C11H24N2O4 (P1)
functional: ML-r2SCAN+rVV10
formation energy per atom: -0.36 eV atom⁻¹

InAl4Sb5 (Imm2), zinc at the indium position (ZnIn)
functional: ML-r2SCAN+rVV10 with HSE06 band edges
remark: further charges may be stable
acceptor ionization energy (0/1-): 0.01 eV